Surrogate-model predictions

ML-estimated r2SCAN+rVV10 gives P4/mmm FePt(101) on Fd-3m LuIr2(111) a work of separation of 4.2 J/m². ML-estimated r2SCAN+rVV10 predicts that cubic TiN (100) covered by tetragonal TaNi$_{2}$ (001) has a work of separation of 3.6 J/m². ML-estimated r2SCAN+rVV10 gives R3m CsGeI3(11-20) on Pnma LaYO3(001) a work of separation of 0.4 J/m². ML-estimated r2SCAN+rVV10 gives cubic Al (111) covered by hexagonal BaAg$_{5}$ (11$\bar{2}$1) a work of separation of 1.8 J/m². ML-estimated r2SCAN+rVV10 predicts that Ca(111) on YAlO3(100) (orthorhombic perovskite structure) (remark: this method failed a lab check: a work of adhesion's change between two substrates) has a work of separation of 1.2 J/m². ML-estimated r2SCAN+rVV10 predicts that cubic GaN (110) covered by tetragonal Hf$_{2}$Si (001) (remark: this method failed a lab check: work of separation) has a work of separation of 3.5 J/m². ML-estimated r2SCAN+rVV10 gives tetragonal NbAs (101) covered by orthorhombic Ti$_{6}$Ge$_{5}$ (011) a work of separation of 2.9 J/m². ML-estimated r2SCAN+rVV10 predicts that cubic Co$_{2}$FeAl (100) covered by hexagonal NdGa$_{2}$ (10$\bar{1}$2) has a work of separation of 3.5 J/m². ML-estimated r2SCAN+rVV10 gives tetragonal ZnP$_{2}$ (001) covered by orthorhombic SrCO$_{3}$ (101) a work of separation of 0.8 J/m². ML-estimated r2SCAN+rVV10 predicts that trigonal SrGeTeO$_{6}$ (11$\bar{2}$0) covered by hexagonal Mo$_{2}$GaC (0001) (remark: this method failed a lab check: work of separation) has a work of separation of 3.3 J/m². ML-estimated r2SCAN+rVV10 predicts that Pbcn V2C(110) on R32 Ni3S2(21-31) has a work of separation of 4.1 J/m². ML-estimated r2SCAN+rVV10 predicts that tetragonal MgSb$_{2}$O$_{6}$ (101) covered by tetragonal FePd (101) (remark: this method failed a lab check: work of separation) has a work of separation of 1.9 J/m².